Estimated by a model fitted to DFT

According to ML-predicted hybrid DFT (HSE06), the complex formed by a Ni interstitial defect and Ca incorporated on the Al sublattice (Ni_i–Ca_Al) in AlN has a pairing energy for Ca_Al[-] + Ni_i[+] ⇌ (Ca_Al-Ni_i)[0] (energy released on pairing) of 0.95 eV.
At the ML-hybrid DFT (HSE06) level, B on Zn's site next to interstitial C in cubic ZnTe (remark: shallow levels aren't counted) shows an acceptor ionization energy (0/-) of 1.13 eV.